Ce2RhAuGa4 (C2221) was studied in ML-r2SCAN meta-GGA, where its reflectance at a wavelength of 650 nm equals 55.4 %.
Al4 Cu3 Ni1 (Im-3m, no. 229) was studied in ML-r2SCAN meta-GGA, where its reflectance at a wavelength of 650 nm equals 67.4 %.
Within ML-r2SCAN meta-GGA, Al1 Au6 Nb1 Sc4 Y4 (Pmn21, no. 31) is found to have a reflectance at a wavelength of 650 nm of 55.0 %.
Within ML-r2SCAN meta-GGA, Ag1 Pd2 Rh3 Se8 (R3m, no. 160) is found to have a reflectance at a wavelength of 650 nm of 45.0 %.
Co6 Se13 Te4 Y6 (I-43m, no. 217) was studied in ML-r2SCAN meta-GGA, where its reflectance at a wavelength of 650 nm equals 34.2 %.
Within ML-r2SCAN meta-GGA, Al3 Gd2 Mo4 Sn1 (C2/m, no. 12) is found to have a reflectance at a wavelength of 650 nm of 53.8 %.
Cr1 Mn1 Pt2 (P4/mmm, no. 123) was studied in ML-r2SCAN meta-GGA, where its reflectance at a wavelength of 650 nm equals 59.6 %.
Al6 P2 Pt1 (Immm, no. 71) was studied in ML-r2SCAN meta-GGA, where its reflectance at a wavelength of 650 nm equals 39.4 %.
As1 F8 Ga2 (P4/mmm, no. 123) was studied in ML-r2SCAN meta-GGA, where its reflectance at a wavelength of 650 nm equals 13.4 %.
Within ML-r2SCAN+rVV10, Ca2VAg (R3m) is found to have a reflectance at a wavelength of 650 nm of 59.7 %.
Within ML-r2SCAN meta-GGA, Sc5 Zn1 Zr4 (P4/mmm, no. 123) is found to have a reflectance at a wavelength of 650 nm of 54.5 %.
Within ML-r2SCAN meta-GGA, Ca2 Co1 Pt2 Zn4 (I4/mmm, no. 139) is found to have a reflectance at a wavelength of 650 nm of 61.7 %.
Within ML-r2SCAN meta-GGA, BaPdSiGa5 (P21/m) is found to have a reflectance at a wavelength of 650 nm of 62.2 %.
Within ML-r2SCAN+rVV10, Ba1 Ga1 Sc1 (I4mm, no. 107) is found to have a reflectance at a wavelength of 650 nm of 52.0 %.
PrNiSi2 (Immm) was studied in ML-r2SCAN meta-GGA, where its reflectance at a wavelength of 650 nm equals 48.3 %.
Cu2 P1 Pt8 (C2/m, no. 12) was studied in ML-r2SCAN meta-GGA, where its reflectance at a wavelength of 650 nm equals 66.7 %.